Machine-learning estimates for known or invented materials (not simulated directly).

With ML-r2SCAN meta-GGA, we obtain for Ba2Sr7 (space group P-62m) an absorption of a small sphere in water (700 to 1350 nm) of 7.88 μm²/μm³.